Values estimated by a neural network for possibly hypothetical materials (not calculations):

ML-r2SCAN with HSE06 band edges run on Mg1 O2 Zn1 (P4/nmm, No. 129), Al atom occupying a Zn lattice site (Al_{Zn}) (remark: further charges may be stable) finished: transition level above valence band (+1/0) = 3.89 eV
ML-HSE run on Ru2Si3 (Pbcn), O on Si's site (remark: further charges may be stable) finished: transition level above valence band (+1/0) = 0.41 eV
ML-HSE run on Rb1 Sb2 (C2/m, No. 12), W atom occupying a Sb lattice site (W_{Sb}) (remark: further charges may be stable) finished: transition level above valence band (+1/0) = 0.29 eV
ML-HSE run on calcium metasilicate (P21/m, No. 11), O self-interstitial (O_{i}) (remark: further charges may be stable) finished: transition level above valence band (+1/0) = 0.93 eV
ML-DD-RSH-CAM run on Li2 Mo1 S4 (P-42m, No. 111), Re atom occupying a Mo lattice site (Re_{Mo}) (remark: further charges may be stable) finished: transition level above valence band (+1/0) = 1.69 eV
ML-r2SCAN+rVV10 with HSE06 band edges run on I2 O1 Ta1 (C2/m, No. 12), Cl atom occupying an O lattice site (Cl_{O}) (remark: further charges may be stable) finished: transition level above valence band (+1/0) = 1.41 eV
ML-r2SCAN with HSE06 band edges run on K3Ge(TeH)S3·H2Te (P-1, No. 2), Ga atom occupying a Ge lattice site (Ga_{Ge}) (remark: further charges may be stable) finished: transition level above valence band (+1/0) = 0.53 eV
ML-r2SCAN with HSE06 band edges run on Cd3ZnS4 (P-43m), In on Cd's site (remark: further charges may be stable) finished: transition level above valence band (+1/0) = 2.32 eV
ML-r2SCAN+rVV10 with HSE06 band edges run on Mg1 Se2 Zn1 (Pna21, No. 33), Nd atom occupying a Zn lattice site (Nd_{Zn}) (remark: further charges may be stable; 4f levels left out) finished: transition level above valence band (+1/0) = 2.97 eV
ML-DD-RSH-CAM run on Pd3 Se8 Ta2 (Pbam, No. 55), Pm atom occupying a Pd lattice site (Pm_{Pd}) (remark: further charges may be stable; 4f levels left out) finished: transition level above valence band (+1/0) = 0.87 eV
ML-HSE run on As1 In1 Se3 (C2/m, No. 12), F atom occupying a Se lattice site (F_{Se}) (remark: further charges may be stable) finished: transition level above valence band (+1/0) = 0.79 eV
ML-r2SCAN with HSE06 band edges run on O10 Te3 Ti2 (C2/c, No. 15), F atom occupying an O lattice site (F_{O}) (remark: further charges may be stable) finished: transition level above valence band (+1/0) = 3.20 eV
ML-r2SCAN with HSE06 band edges run on SrMg2N2 (P-3m1), Al on Mg's site (remark: further charges may be stable) finished: transition level above valence band (+1/0) = 2.93 eV
ML-HSE run on Pb3TiO8 (P-1), Ti vacancy (remark: further charges may be stable) finished: transition level above valence band (+1/0) = 1.23 eV
ML-HSE run on yttrium niobate (C2/c, No. 15), F atom occupying an O lattice site (F_{O}) (remark: further charges may be stable) finished: transition level above valence band (+1/0) = 4.09 eV
ML-HSE run on Aurivillius-phase Ca2Bi4Ti5O18, O vacancy (V_{O}) (remark: further charges may be stable) finished: transition level above valence band (+1/0) = 3.61 eV